| Formula | Space group | Functional | Plasma frequency [eV] |
|---|---|---|---|
| Mg5CoIr2W6 | Cm | ML-r2SCAN | 2.70 |
| Sr₂Ir₃NiBi₄ | I4/m | ML-r2SCAN+rVV10 | 3.00 |
| Zr₅Nb | Amm2 | ML-r2SCAN | 3.71 |
| Mn₂Al₃ | I4/mmm | ML-r2SCAN | 3.87 |
| V2Fe13Ni2RhAu8 | I4mm | ML-r2SCAN | 4.18 |
| Sr2AgTi2 | C2/m | ML-r2SCAN | 1.65 |
| Co3RhPt2 | R32 | ML-r2SCAN | 5.03 |
| Y10Sc3Ga6Pd8Rh11 | P-3m1 | ML-r2SCAN | 2.95 |
| K₂Sc₂Bi₂N | I4/mmm | ML-r2SCAN+rVV10 | 2.40 |
| Mg2Zr6InSi9Ir4 | Fmmm | ML-r2SCAN | 2.37 |
| ZnAg₅SnBi | P1̄ | ML-r2SCAN | 5.07 |
| LaSnIr3RuO5 | P4/nmm | ML-r2SCAN+rVV10 | 3.98 |
| TiCu6Al6 | Immm | ML-r2SCAN | 4.32 |
| Al5Zn2CrFeCo4 | P4/mmm | ML-r2SCAN | 2.93 |
| ordered Zr₂.₂₅Ti₀.₇₅Ir₂ | P6̄2m | ML-r2SCAN | 2.54 |
| SnGe₂Si₃ | P3̄m1 | ML-r2SCAN | 2.23 |
| Mg2Pd6P | Fm-3m | ML-r2SCAN | 3.88 |
| HfTa₃Si₈ | P3m1 | ML-r2SCAN | 3.24 |
| BaSc₄Zn | P4/mmm | ML-r2SCAN | 2.38 |
| TlSi | Pnma | ML-r2SCAN | 4.83 |
| Ca₂PdCuP₂ | Pnma | ML-r2SCAN | 2.52 |
| Ta₂VN₅ | P6₃/mmc | ML-r2SCAN | 1.63 |
| GeCo₄Ga₆ | I4̄2m | ML-r2SCAN | 1.96 |
| Li₃Cu₆Rh₉Se₁₆S₈ | R3̄m | ML-r2SCAN | 1.48 |